Estimated by a model fitted to DFT

ML-estimated HSE06 predicts that an extra Cr atom between lattice sites as a nearest neighbour of substitutional F on the O site in monoclinic HfO2 (remark: shallow levels aren't counted) has a depth of the +5/+4 level below the CBM of 4.82 eV.
estimated HSE06 predicts that substitutional C on the Ga site in the first coordination shell of Te at a site normally held by N in wurtzite GaN (P63mc) (remark: shallow levels aren't counted) has an energy of the +1/0 transition below the conduction band bottom of 0.13 eV.